According to ML-r2SCAN, a (112)-oriented orthorhombic AlRhCa surface (space group Pnma, no. 62) has an E$_{vac}$ − E$_F$ of 3.4 eV.
According to ML-r2SCAN, the (130) surface of Pr2Y3Bi (space group Cmmm) has an E$_{vac}$ − E$_F$ of 3.1 eV.
At the ML-r2SCAN level, the (21-30) surface of Hf2TaMo3 (space group P63/mmc) shows an E$_{vac}$ − E$_F$ of 3.8 eV.
At the ML-r2SCAN level, a (10-13)-oriented hexagonal CdSc$_2$N surface (space group P6$_3$/mmc, no. 194) shows an E$_{vac}$ − E$_F$ of 3.3 eV.
According to ML-r²SCAN+rVV10, a (10-11)-oriented rhombohedral MnCoS$_3$ surface (space group R3c, no. 161) has an E$_{vac}$ − E$_F$ of 5.7 eV.
According to ML-r2SCAN, a (001)-oriented orthorhombic Cr$_2$AsP surface (space group Pmmn, no. 59) has an E$_{vac}$ − E$_F$ of 5.1 eV.
At the ML-r2SCAN level, the (231) surface of V4Si (space group I4/m) shows an E$_{vac}$ − E$_F$ of 4.1 eV.
According to ML-r2SCAN, a (010)-oriented orthorhombic SnNiFe surface (space group Cmcm, no. 63) has an E$_{vac}$ − E$_F$ of 4.6 eV.
At the ML-r2SCAN level, a (310)-oriented tetragonal Zr$_3$Ge$_2$ surface (space group P4/mbm, no. 127) shows an E$_{vac}$ − E$_F$ of 3.8 eV.
At the ML-r2SCAN level, a (001)-oriented tetragonal Y$_8$As$_7$Pd$_9$Pt$_2$ surface (space group P4/mmm, no. 123) shows an E$_{vac}$ − E$_F$ of 3.8 eV.
At the ML-r2SCAN level, a (100)-oriented tetragonal WSc$_2$Si$_2$ surface (space group P4/mbm, no. 127) shows an E$_{vac}$ − E$_F$ of 3.7 eV.
At the ML-r2SCAN level, a (001)-oriented tetragonal Ni$_2$BaAs$_2$ surface (space group I4/mmm, no. 139) shows an E$_{vac}$ − E$_F$ of 1.4 eV.
At the ML-r2SCAN level, a (112)-oriented orthorhombic Ga$_3$PdYGe surface (space group Cmcm, no. 63) shows an E$_{vac}$ − E$_F$ of 4.2 eV.
At the ML-r2SCAN level, a (0001)-oriented hexagonal TlTm$_2$B$_3$ surface (space group P-6m2, no. 187) shows an E$_{vac}$ − E$_F$ of 4.3 eV.
At the ML-PBEsol level, the (01-11) surface of Ir2Ga2Si (space group P-3m1) shows an E$_{vac}$ − E$_F$ of 4.7 eV.
At the ML-PBEsol level, a (041)-oriented orthorhombic ZrTa surface (space group Cmcm, no. 63) shows an E$_{vac}$ − E$_F$ of 3.8 eV.